{"compound": "cubic zinc selenide", "space_group": "No. 216", "system": "V_{Zn} migration, ion charge: 2, path: the easiest", "method": "ML-r2SCAN on a learned potential's paths", "activation barrier for hopping [eV]": 1.2}
{"compound": "cubic Y6Pt23(100) surface", "space_group": "No. 225", "method": "ML-r2SCAN", "meta-GGA (r2SCAN) adsorption energy for *H [eV]": -0.9}
{"compound": "triclinic Cu2WO4", "space_group": "No. 2", "system": "Gd-for-Cu substitution, in the growth that favours it most", "method": "ML-r2SCAN with HSE06 band edges", "remark": "further charges may be stable", "formation energy with the Fermi level at midgap [eV]": 2.7}
{"compound": "orthorhombic CrSn7O16", "space_group": "No. 71", "method": "ML-r2SCAN", "mh* [m_0]": 5}
{"compound": "N in Ni at 700 K", "method": "ML-r2SCAN", "ΔG_seg (bulk → GB) [eV]": -0.8}
{"compound": "Bi2O2(SO3)", "space_group": "Pnma", "method": "ML-r2SCAN+rVV10", "predicted bandgap energy [eV]": 3.0}
{"compound": "triclinic V2Cr3Fe3Co4O18", "space_group": "No. 2", "method": "ML-r2SCAN+U", "mh* [m_0]": 9}
{"compound": "glassy As57Se43 (at.%)", "method": "ML-r2SCAN+rVV10", "remark": "a learned potential made the glass", "energy of formation from the elements [eV per atom]": 0.0}
{"compound": "junction between InP0.375As0.625 and In0.4375Al0.375Ga0.1875As (substrate: InP(001))", "method": "ML-HSE06 + spin-orbit coupling", "remark": "this method failed a lab check", "valence band offset Ev(first layer) − Ev(second layer) [eV]": 0.1}
{"compound": "tetragonal Y2BeCd", "space_group": "No. 123", "method": "ML-r2SCAN+rVV10", "predicted bandgap energy [eV]": 0.0}
{"compound": "orthorhombic Dy5Pt2Bi", "space_group": "No. 29", "method": "ML-r2SCAN", "K0 [GPa]": 70}
{"compound": "orthorhombic MnCoGe3", "space_group": "No. 60", "method": "ML-r2SCAN", "shear elastic modulus [GPa]": 76}
{"compound": "LiAlSiO4", "space_group": "Pc", "method": "ML-HSE06", "predicted bandgap energy [eV]": 7.0}
{"compound": "amorphous Sb6Ge16Se61Te17", "method": "ML-HSE06", "remark": "a learned potential made the glass", "predicted band gap excluding tail states [eV]": 1.9}
{"compound": "junction between Ca0.5Sr0.5ZrO3 and CaSnO3 (substrate: BiAl0.25Sc0.75O3(001))", "method": "an ML model of a dielectric-dependent hybrid + spin-orbit coupling", "remark": "this method failed a lab check", "valence band offset Ev(first layer) − Ev(second layer) [eV]": 0.3}
{"compound": "amorphous Zn28W28Ga26Si18 oxide", "method": "ML-r2SCAN", "remark": "a learned potential made the glass", "static dielectric constant ε0": 9}